Machine-learning estimates, not calculations

surrogate r2SCAN+rVV10 gives ZnAl2Se4(100) [I-4] on top of SrO(100) [Fm-3m] an ideal work of separation (W_sep) of 0.26 J/m2.